| crystal | space group | functional | reflectance at 633 nm [%] |
|---|---|---|---|
| Fe$_{2}$Mn$_{3}$Nb | P4/mmm | ML-r²SCAN | 58.5 |
| Zn3Po6Te2As4 | P-6m2 | ML-r2SCAN+rVV10 | 56.1 |